Properties predicted by machine learning for known or invented materials:

| Crystal | Symmetry | System | Method | Result |
|---|---|---|---|---|
| CaMg6Al | Amm2 | (111) surface | ML-RPBE | H adsorption energy (RPBE) -0.26 eV |
| Na6SbF12 | R-3, #148 | - | ML-r2SCAN | heat of formation -2.70 eV/atom |